Estimated by a model fitted to DFT

LaNi2(111) (Fd-3m)/aluminum tetraoxycarbide (110) (Cmc2_1) stack by surrogate r2SCAN+rVV10 (remark: this method failed a lab check: work of separation) => separation work 2.05 J/m²
dicobalt silicide (100) (Pnma)/indium germanate (111) (C2/m) stack by surrogate r2SCAN+rVV10 (remark: this method failed a lab check: work of separation) => separation work 2.32 J/m²
Pd7Se2(10-1) (P2_1/c)/diiridium phosphide (100) (Fm-3m) stack by surrogate r2SCAN+rVV10 => separation work 3.4 J/m²
Fm-3m TaC(100) on I4/mmm Ba2PbO4(001) by surrogate r2SCAN+rVV10 (remark: this method failed a lab check: work of separation) => separation work 2.33 J/m²
CuZn(110) on ZnTiO3(0001) (ilmenite structure) by surrogate r2SCAN+rVV10 (remark: this method failed a lab check: a work of adhesion's change between two substrates) => ideal work of separation (W_sep) 1.02 J/m²
copper(II) sulfide (0001) (P6_3/mmc)/Ca2Pt3O8(0001) (R-3m) stack by surrogate r2SCAN+rVV10 (remark: this method failed a lab check: work of separation) => separation work 1.2 J/m²
ruthenium(0001) (P6_3/mmc)/iron rhodium (110) (Pm-3m) stack by surrogate r2SCAN+rVV10 => separation work 4.63 J/m²
Ti3Se4(10-10) (P6_3/m)/zinc thioaluminate (110) (Fd-3m) stack by surrogate r2SCAN+rVV10 (remark: this method failed a lab check: work of separation) => separation work 1.13 J/m²